Output of a DFT surrogate for possibly hypothetical materials (not calculations)

Compound & Space group & Case & Theory & Remark & Result \\
\hline
monolayer SnS on Cr(110) & - & - & ML-r2SCAN+rVV10 with HSE06 band edges & this method failed a lab check & electron injection barrier 0.96 eV \\
Cd3AsI3 & Pm & - & ML-r2SCAN and r2SCAN+rVV10 & - & electronic part of the relative permittivity (ε$_{el}$) 5.46 \\
a-(SiO$_2$)$_{0.925}$(La$_2$O$_3$)$_{0.075}$ & - & - & ML-r²SCAN & a learned potential made the glass & predicted band gap including tail states 4.60 eV \\
ordered Ba$_{0.5}$Ca$_{0.5}$F$_2$ & Cc, no. 9 & - & ML-GW (G0W0 from r2SCAN) & - & predicted energy band gap 10.93 eV \\
Ba5SnTe6 & P-1 & - & ML-r2SCAN and r2SCAN+rVV10 & - & static relative permittivity 21.5 \\
BeTe(110) covered by HoTl(111) & - & - & ML-r2SCAN+rVV10 & this method failed a lab check & ideal work of separation 1.09 J m-2 \\
CrTh2C3 & Immm & (001) surface & ML-r²SCAN & - & E$_{vac}$ − E$_F$ 2.36 eV \\
CF$_{10}$HgNa$_6$Nd$_2$ & Pc, no. 7 & - & ML-HSE & - & electronic part of the relative permittivity (ε$_{el}$) 2.52 \\
a-(ZnO)$_{0.418}$(SiO$_2$)$_{0.264}$(SrO)$_{0.22}$(Ta$_2$O$_5$)$_{0.099}$ & - & - & ML-r2SCAN+rVV10 & a learned potential made the glass & E-modulus 76 GPa \\
Si0.03125Ge0.96875/Si0.4375Ge0.5625 on MgS0.9375Se0.0625(110) & - & - & ML-HSE06 + SOC & this method failed a lab check & conduction band offset (Si$_{0.4375}$Ge$_{0.5625}$ relative to Si$_{0.03125}$Ge$_{0.96875}$) -0.07 eV \\
Cs$_2$Cu$_2$O$_6$Te & C2/m, no. 12 & - & ML-r2SCAN+U & - & ΔE$_f$ -1.28 eV per atom \\
Ca$_3$SSe$_2$ & P-3m1, no. 164 & - & ML-r2SCAN and r2SCAN+rVV10 & - & electronic part of the relative permittivity (ε$_{el}$) 4.92 \\